Estimates, from a fitted model

Columns: ML-estimated Debye temperature [K]; ML-estimated bulk modulus [GPa]
cerium mercury palladium chloride CeHgPdCl8, 147 15
titanium germanide Ti3Ge, 375 120
calcium strontium palladium phosphide Ca0.14Sr0.86Pd3P, 230 110
Ce-Pm-Hf-Zr compound CePmHfZr, 169 50
zirconium rhodium germanide ZrRhGe, 360 170
YAl2Bi2Ni2O4, 288 100
strontium copper phosphide SrCu2P2, 337 80
NBi, 239 76
LaGa3Si2Ni7, 373 140
SmPbAu (F-43m), 208 80
LaRe3H6, 324 110
ruthenium antimonide Ru2Sb, 301 190
YSiAg, 369 100
YB6Ir10, 329 290
niobium phosphide NbP2, 601 180
titanium niobium cobalt silicide TiNbCoSi, 467 190